crystal & method & remark & predicted E_g (Tauc) [eV] \\
\hline
glassy Ag29Ge19Te52 & ML-r2SCAN with HSE06's shift & a learned potential made the glass; this method failed a lab check & 0.5 \\
amorphous Zr46Hf30Si16Te8 oxide & ML-r2SCAN with HSE06's shift & a learned potential made the glass; this method failed a lab check & 4.8 \\